Surrogate-model predictions

According to surrogate HSE06, interstitial O and W occupying one Al site on neighbouring sites in α-Al2O3 (remark: shallow levels aren't counted) has an energy of the -3/-4 transition above the valence band top of 7.88 eV.